Formula  Space group  Method  Onset of direct absorption at 10 per μm [eV]
Ni8ScB15O32  P1  ML-r2SCAN+U shifted to the HSE06 gap  5.98
C14H15SeO3  P2_1  ML-r2SCAN+rVV10 shifted to the HSE06 gap  3.88
CaBi2TeO7  P2_1/c  ML-r2SCAN shifted to the HSE06 gap  4.38
Ca4TaMn3Bi2O16  P2/c  ML-r2SCAN+U shifted to the HSE06 gap  2.35
NdMgReO6  P312  ML-r2SCAN shifted to the HSE06 gap  3.78
Y2GeO4Te  Pbcm  ML-r2SCAN shifted to the HSE06 gap  3.17
Sc2BiBO7  Imma  ML-r2SCAN shifted to the HSE06 gap  3.61
Na2Pd3(CO3)3F2  P6_3/mmc  ML-r2SCAN shifted to the HSE06 gap + spin-orbit coupling  3.62
Fe2CuO5  C2/c  ML-r2SCAN+U shifted to the HSE06 gap  1.57
NaScHfO4  Pmc2_1  ML-r2SCAN shifted to the HSE06 gap  6.50
TlCdBrCl2  Cmcm  ML-r2SCAN+rVV10 shifted to the HSE06 gap  4.75
Zr7Ta8Cr8O46  P-1  ML-r2SCAN+U shifted to the HSE06 gap  4.83
Zn3TiVN5  P2_1  ML-r2SCAN shifted to the HSE06 gap  3.46
HfPtSe4Cl4  C2/m  ML-r2SCAN+rVV10 shifted to the HSE06 gap  2.32
RbCuCdF6  Imma  ML-r2SCAN shifted to the HSE06 gap  3.44
CsRbGeS3  C2/m  ML-r2SCAN+rVV10 shifted to the HSE06 gap  4.25
H10C2NO2  Pc  ML-r2SCAN+rVV10 shifted to the HSE06 gap  7.65
BaTiV2O8  Cm  ML-r2SCAN shifted to the HSE06 gap  4.40
HfCr7Si8Ag21Au3O32  P1  ML-r2SCAN shifted to the HSE06 gap  2.34
Rb2InAsS5  P21  ML-r2SCAN+rVV10 shifted to the HSE06 gap  3.59
CaYCuTeS2  Cmcm  ML-r2SCAN shifted to the HSE06 gap  3.24
Y3SbMo3N10  Pm  ML-r2SCAN shifted to the HSE06 gap  2.57
Rb4AgPdBi2  C2/m  ML-r2SCAN shifted to the HSE06 gap + spin-orbit coupling  1.56
Sc4N2S3  C2/m  ML-r2SCAN shifted to the HSE06 gap  3.46